Machine-learning estimates, not calculations

surrogate r²SCAN+rVV10 run on Zn(0001) (P6_3/mmc)/Cu2ZnGeSe4(101) (I-42m) interface (remark: this method failed a lab check: work of separation) finished: work of separation W_sep = 0.99 J/m^2
surrogate r²SCAN+rVV10 run on C(0001) (P6_3/mmc)/AgBr(100) (Fm-3m) interface (remark: this method failed a lab check: work of separation) finished: work of separation W_sep = 0.33 J/m^2
surrogate r²SCAN+rVV10 run on HfMo2(111) (Fd-3m)/Mg(10-10) (P6_3/mmc) interface finished: work of separation W_sep = 3.43 J/m^2
surrogate r²SCAN+rVV10 run on LuS(100) (Fm-3m)/BaPdS2(010) (Cmcm) interface (remark: this method failed a lab check: work of separation) finished: work of separation W_sep = 1.13 J/m^2